Cs3AsTe3 (space group C2/m) | ML-r2SCAN+rVV10 shifted to the HSE06 gap | refractive index at 589 nm: 2.68